These calculated values have been blurred a little, so none is exact

compound & case & method & remark & result \\
\hline
zinc-blende BN & Si on B's site next to interstitial H & approximate HSE06 & - & neutral binding energy 4.2 eV \\
monoclinic HfO2 & complex of tin at a hafnium site and a tungsten atom occupying a hafnium site & approximate HSE06 & - & transition level above valence band (-2/-3) 5.47 eV \\
wurtzite AlN & aluminum vacancy beside beryllium substituting for aluminum & approximate HSE06 & Be_Al–v_Al(-4) may not be converged; Be_Al–v_Al can rearrange into a lower defect; v_Al can rearrange into a lower defect & pair binding energy (Be_Al(-1) + v_Al(-3) → Be_Al–v_Al(-4)) -1.43 eV \\
zinc-blende GaP & nearest-neighbour pair of a single P vacancy and a vacancy on the Ga sublattice & approximate HSE06 & - & ε(-2/-3) referenced to the valence band edge 1.74 eV \\